Within ML-r2SCAN, Sr3Zn2Ge3Au12 (Immm) is found to have a plasma frequency ωp of 4.2 eV.
bilayer Bi2Te3 was studied in ML-r2SCAN+rVV10 (remark: this method failed a lab check), where its work of separation equals 0.30 J m-2.
Ca8Sn3PbI12 (P21) was studied in ML-r2SCAN+rVV10, where its effective mass of a hole (m*h) equals 0.5 mₑ.
Co3Ge2Sb (P6/mmm) was studied in ML-r2SCAN, where its bulk elastic modulus equals 160 GPa.
(Gd,Zr)Ox-inserted amorphous SiO2/HfO2 (inserted cations: 75% Gd, 25% Zr) was studied in ML-r2SCAN (remark: a learned potential made the glass; this method failed a lab check; the HfO2 is largely crystalline), where its Vt shift equals -0.35 V.
Ca2TiSe4 (Pbca) was studied in ML-HSE06, where its predicted energy band gap equals 1.3 eV.
SmOF (Pnma) was studied in ML-r2SCAN, where its ε(0) equals 14.
Within ML-r2SCAN+rVV10, Pm-3m ScPt(111) on F-43m BeTe(110) (remark: this method failed a lab check) is found to have a work of separation of 1.4 J m-2.
Within ML-r2SCAN+rVV10 with HSE06 band edges, the CoSi2(111)–1L BiOI interface (remark: this method failed a lab check) is found to have an n-type SBH of 0.1 eV.
NbTi6N4 (Cmcm) was studied in ML-r2SCAN, where its plasma frequency ωp equals 3.1 eV.
Hf(0001) on Na3As(10-10) was studied in ML-r2SCAN+rVV10 with HSE06 band edges (remark: this method failed a lab check), where its n-type SBH equals -0.3 eV.
TaCu12Sn2Pd (P-6m2) was studied in ML-r2SCAN, where its modulus of elasticity in shear equals 47 GPa.